Neural-network predictions for materials that may not exist

With ML-DFT-r2SCAN, we obtain for orthorhombic SrGeOSe₂ [No. 19] a static permittivity of 9.8.
With ML-r²SCAN+U, with HSE06's ε∞, we obtain for monoclinic SrGdMnFeO₆ [No. 4] a static permittivity of 27.5.
Calculations on cubic Cs₂CdO₂ [No. 229] with ML-r²SCAN and r²SCAN+rVV10 yield a static permittivity of 9.4.
With ML-DFT-r2SCAN, we obtain for triclinic Gd₁₀BiB₆H₉O₃₁ [No. 2] a static permittivity of 13.6.
With ML-DFT-r2SCAN, we obtain for tetragonal Ba₂CdTeO₆ [No. 87] a static permittivity of 17.7.
With ML-r²SCAN+U and HSE06, we obtain for MnZn3CrN7 [P-1] a static permittivity of 12.9.
Calculations on Ba2CrCoAs4O14 [P-1] with ML-r²SCAN+U and HSE06 yield a static permittivity of 9.2.
With ML-PBE0, we obtain for hexagonal Ti₃Zn₂CuO₉ [No. 174] a static permittivity of 42.1.
Calculations on ZnCaAl4O8 [P21] with ML-r²SCAN+U and HSE06 yield a static permittivity of 7.7.
With ML-r²SCAN and HSE06, we obtain for orthorhombic Na₃IrO₄ [No. 65] a static permittivity of 9.7.
With ML-DFT-HSE06, we obtain for orthorhombic KGeTaO₅ [No. 33] a static permittivity of 16.0.
Calculations on monoclinic KGaP₂S₇ [No. 5] with ML-r²SCAN and r²SCAN+rVV10 yield a static permittivity of 9.4.
Calculations on orthorhombic In₂Ga₄O₉ [No. 18] with ML-DFT-r2SCAN yield a static permittivity of 13.5.
Calculations on PbCu16Si7Se16S8 [Pm] with ML-r²SCAN and r²SCAN+rVV10 yield a static permittivity of 12.1.
With ML-PBEsol+U, we obtain for triclinic CeNiAsPO₈ [No. 2] a static permittivity of 15.3.
Calculations on orthorhombic SrNiO₂ [No. 59] with ML-r²SCAN+U and HSE06 yield a static permittivity of 13.5.
With ML-DFT-r2SCAN, we obtain for orthorhombic K₂Zn₂Be₂Si₃Te₁₁ [No. 74] a static permittivity of 9.9.
With ML-r²SCAN+U and HSE06, we obtain for orthorhombic BeCoF₅·2H₂O [No. 74] a static permittivity of 5.44.
With ML-DFT-r2SCAN, we obtain for Tl2(AsO4)(OH) [P-1] a static permittivity of 16.9.
With ML-r²SCAN and r²SCAN+rVV10, we obtain for KLaSiTe4C3S8 [P21] a static permittivity of 9.9.
With ML-DFT-r2SCAN, we obtain for monoclinic KTl₅O₃ [No. 10] a static permittivity of 23.7.
With ML-B3LYP, we obtain for NaScSn15O32 [Pmm2] a static permittivity of 12.6.
With ML-r²SCAN and r²SCAN+rVV10, we obtain for orthorhombic InFeAs₂PbS₇ [No. 16] a static permittivity of 20.8.
Calculations on triclinic BaNbVNiO₆ [No. 1] with ML-r²SCAN+U and HSE06 yield a static permittivity of 22.6.
Calculations on orthorhombic NiPdF₄ [No. 31] with ML-DFT-HSE06 yield a static permittivity of 5.21.
Calculations on orthorhombic CuZnF₆ [No. 62] with ML-r²SCAN+U and HSE06 yield a static permittivity of 8.6.
With ML-DFT-r2SCAN, we obtain for NaCu3O2 [Ibam] a static permittivity of 8.2.
With ML-r²SCAN+rVV10, we obtain for trigonal BaAg₂S₂ [No. 164] a static permittivity of 14.0.
With ML-DFT-r2SCAN, we obtain for cubic NaCa₄B₃N₆ [No. 229] a static permittivity of 12.7.
Calculations on monoclinic Bi₇O₅F₁₁ [No. 5] with ML-DFT-r2SCAN yield a static permittivity of 32.4.
With ML-r²SCAN and r²SCAN+rVV10, we obtain for rhombohedral SrLaPSe [No. 160] a static permittivity of 17.9.
With ML-PBEsol+U, we obtain for rhombohedral Pb₄AgF₁₀ [No. 166] a static permittivity of 29.1.